Surrogate-model predictions

monoclinic HfO2, Lu_Hf-N_i complex / ML-predicted HSE06 (remark: shallow levels aren't counted) / transition level above valence band (-2/-4) 3.92 eV
diamond cubic Si [Fd-3m], Si vacancy with interstitial C as its nearest neighbour / surrogate HSE06 / energy gain upon v_Si(-1) + C_i(0) → v_Si–C_i(-1) 3 eV
InGaZnO4 [P2/m], nearest-neighbor pair of a Mg_In substitution and barium in place of one indium atom, an ordered alloy / ML-predicted HSE06 / binding energy (positive if they attract) (between neutral defects) 0.78 eV
sapphire (Al2O3), Ni_i defect directly beside the Sc_Al substitutional defect / ML-predicted HSE06 / neutral binding energy 0.47 eV
4H-SiC, vanadium substitutional on silicon paired with a magnesium substitutional on carbon / ML-hybrid DFT (HSE06) (remark: shallow levels aren't counted) / (2+/1+) double donor level above the valence band 0.48 eV
Hf0.5Zr0.5O2 in hafnia's polar orthorhombic form, with Hf and Zr in alternate (001) planes, Y replacing a Hf atom beside Cd substituting for Hf / ML-estimated HSE06 / charge-conserving binding energy for Cd_Hf(+1) + Y_Hf(0) → Cd_Hf–Y_Hf(+1) 0.68 eV
bixbyite In2O3 [Ia-3], lithium substituting for indium next to an extra, interstitial nitrogen atom / estimated HSE06 (remark: shallow levels aren't counted) / transition level above valence band (0/-1) 2.39 eV
wurtzite GaN, substitutional Na on the Ga sublattice paired with a Zr_Ga substitution / estimated HSE06 (remark: shallow levels aren't counted) / transition level for +1/0 relative to the VBM 0.22 eV
beta-Ga2O3, single Nb atom replacing Ga immediately neighbouring Al substituting for Ga / ML-estimated HSE06 / binding energy (Fermi level at the conduction band's bottom) 0.01 eV
orthorhombic Si2N2O, interstitially diffusing Ga, q = +3 / ML-estimated HSE06 / migration barrier 0.83 eV
GaSb, -1 state of Ga-site Nb with an adjacent Ga vacancy, zinc-blende / ML-predicted HSE06 / energy barrier for diffusion (excluding formation) 1.9 eV
zinc-blende GaAs, first-neighbour pair formed by Ta at a site normally held by Ga and the Ta-on-Ga substitution / surrogate HSE06 / binding energy for E_F pinned at mid-gap 0.12 eV
rutile SnO2, interstitial Ge atom with charge +2 / ML-estimated HSE06 / hopping barrier for long-range diffusion 1 eV
zinc-blende ZnS, interstitial As atoms with charge +1 / ML-r2SCAN / kinetic barrier to long-range diffusion 0.68 eV
alpha-Ge, Be_Ge substitutional defect directly beside a vacancy on the Ge sublattice / surrogate HSE06 (remark: shallow levels aren't counted) / energy of the -2/-3 transition above the valence band top 0.63 eV
ZnTe [F-43m], migration of interstitial Br, zinc-blende, charge -1 / surrogate r2SCAN / hopping barrier for long-range diffusion 0.83 eV
cubic Y2O3 [Ia-3], As_O-N_O complex / estimated HSE06 (remark: shallow levels aren't counted) / +4/+2 level, VBM-referenced 1.72 eV
bulk 2H-MoS2, Sc at a site normally held by Mo in the first coordination shell of one S atom in an interstitial position / estimated HSE06 / pair binding energy at total charge 0 1.88 eV
AlN [P63mc], Si on interstitial sites with charge +2, wurtzite / ML-predicted r2SCAN / rate-limiting migration barrier 1.36 eV
Cu2O [Pn-3m], complex of P at a site normally held by Cu and a single As atom replacing Cu at nearest-neighbour separation / estimated HSE06 / charge-neutral pair binding energy 0.47 eV
2H-WSe2 [P63/mmc], Ca at a site normally held by W adjacent to substitutional Si on the W site / ML-HSE06 / neutral binding energy 1.03 eV
diamond, diffusing Se interstitials in the 0 charge state / ML-r2SCAN / rate-limiting migration barrier 4.9 eV
beta-Si3N4 [P63/m], single C atom replacing N with As at a site normally held by Si as its nearest neighbour / estimated HSE06 / binding energy (positive if they attract) (As_Si(-3) + C_N(-1) → As_Si–C_N(-4)) -1.26 eV
Cu [Fm-3m], copper-vacancy-assisted migration of copper-site vanadium, fcc / ML-r2SCAN / migration barrier 0.77 eV
tetragonal SrTiO3, one Y atom in place of a host Ti atom in the first coordination shell of one Y atom in place of a host Ti atom / surrogate HSE06 / complex binding energy for total charge -1 -0.05 eV
zinc-blende InP, tin on the indium site next to a Li_i interstitial / ML-predicted HSE06 / energy released by the reaction Sn_In(+1) + Li_i(+1) + 2 e⁻ → Sn_In–Li_i(0) -0.3 eV
monoclinic ZrO2, vacancy-mediated Se_O (V_O partner), q = +2 / ML-predicted HSE06 / long-range migration barrier 2.54 eV
SiO2 [P3221], 0 state of Te on interstitial sites, α-quartz / ML-r2SCAN / migration barrier 0.58 eV
α-CaF2, first-neighbour pair formed by one Sc atom in place of a host Ca atom and Se on the F sublattice / estimated HSE06 / charge-conserving binding energy for Sc_Ca(+1) + Se_F(-1) → Sc_Ca–Se_F(0) 1.42 eV
ZrSiO4, interstitial Sb atom in the +1 charge state, zircon-type / ML-estimated HSE06 / hopping barrier for long-range diffusion 0.45 eV
2H-WS2 [P63/mmc], Cl on S's site next to Sn on W's site / ML-estimated HSE06 (remark: shallow levels aren't counted) / ε(0/-1) − E_V 0.03 eV
ceria (CeO2) [Fm-3m], 1NN complex of substitutional Zn on the Ce site with W on the Ce sublattice / estimated HSE06 (remark: shallow levels aren't counted) / transition level above valence band (0/-1) 3.04 eV